- Ti3Pb3N4O2 (P-4m2): ML-r²SCANh formation enthalpy -1.4 eV atom⁻¹
- SrAuSn₄ (Cmcm): ML-r2SCAN formation enthalpy -0.3 eV atom⁻¹